Estimated by a model fitted to DFT

| crystal | space group | system | theory | remark | result |
|---|---|---|---|---|---|
| 4H-SiC | P63mc | Be on the Si sublattice with Te at a site normally held by Si as its nearest neighbour | ML-predicted HSE06 | shallow levels aren't counted | 0/-2 level below the conduction band minimum 0.11 eV |
| monoclinic HfO2 | P21/c | 1NN complex of the Re_Hf substitutional defect with a single Sc atom replacing Hf | ML-estimated HSE06 | shallow levels aren't counted | (-2/-3) level measured from the valence band maximum 5.35 eV |
| θ-Al2O3 | - | Sr on Al moving with a neighbouring V_Al carrying total charge -4 | ML-r2SCAN | - | energy barrier for diffusion (excluding formation) 2.98 eV |
| wurtzite GaN | - | nearest-neighbor pair of a N_i interstitial and substitutional arsenic on the gallium sublattice | ML-HSE06 | - | binding energy (positive if they attract) (As_Ga(0) + N_i(0) → As_Ga–N_i(0)) 1.85 eV |
| Hf0.5Zr0.5O2 in hafnia's polar orthorhombic form, with Hf and Zr in alternate (001) planes | - | single P atom replacing Hf as a nearest neighbour of Ge substituting for Zr | estimated HSE06 | shallow levels aren't counted | thermodynamic -1/-3 level above the valence band 4.52 eV |
| β-Si3N4 | - | first-neighbour pair formed by one Hf atom in place of a host Si atom and the Cr_i defect | estimated HSE06 | - | E_B (neutral) 0.84 eV |
| C | Fd-3m | Sb on interstitial sites, q = -1, diamond-cubic | ML-predicted HSE06 | - | energy barrier for diffusion (excluding formation) 5.8 eV |
| C-type Y2O3 | - | Cl occupying one O site next to Ge on the Y sublattice | ML-HSE06 | shallow levels aren't counted | ε(-1/-2) − E_V 4.9 eV |
| monoclinic ZrO2 | - | Ba on the Zr site next to Ga on the Zr site | ML-estimated HSE06 | - | pair binding energy for a Fermi level at the conduction band's bottom 0.41 eV |